Properties predicted by machine learning for known or invented materials (not first-principles results).

Fr2SiSb2P (P1)
functional: ML-r2SCAN+rVV10 shifted to the HSE06 gap
long-wavelength refractive-index anisotropy: 0.46

Sr6Al2PbSe7S2 (C2/m)
functional: ML-r2SCAN+rVV10 shifted to the HSE06 gap
long-wavelength refractive-index anisotropy: 0.060

BMoH9 (P63/mmc)
functional: ML-r2SCAN shifted to the HSE06 gap
long-wavelength refractive-index anisotropy: 0.135

NaBa4Fe2B8O18Br3 (P42nm)
functional: ML-r2SCAN shifted to the HSE06 gap
long-wavelength refractive-index anisotropy: 0.0187

RbHgAlF6 (P312)
functional: ML-r2SCAN shifted to the HSE06 gap
long-wavelength refractive-index anisotropy: 0.039

ZrSnN8O24 (P1)
functional: ML-r2SCAN+rVV10 shifted to the HSE06 gap
long-wavelength refractive-index anisotropy: 0.052

Tm2HfS5 (Pnma)
functional: ML-r2SCAN shifted to the HSE06 gap
long-wavelength refractive-index anisotropy: 0.053

potassium lanthanum double tungstate (KLaW2O8) (R3)
functional: ML-r2SCAN shifted to the HSE06 gap
long-wavelength refractive-index anisotropy: 0.049

Er2TiS5 (Pnma)
functional: ML-r2SCAN shifted to the HSE06 gap
long-wavelength refractive-index anisotropy: 0.121

Ba3Ti7Ge3PdO25 (Cc)
functional: ML-r2SCAN shifted to the HSE06 gap
long-wavelength refractive-index anisotropy: 0.091

Ag3SbSe3 (P21/c)
functional: ML-r2SCAN shifted to the HSE06 gap
long-wavelength refractive-index anisotropy: 0.161

CsAgZnS2 (Cmme)
functional: ML-r2SCAN+rVV10 shifted to the HSE06 gap
long-wavelength refractive-index anisotropy: 0.091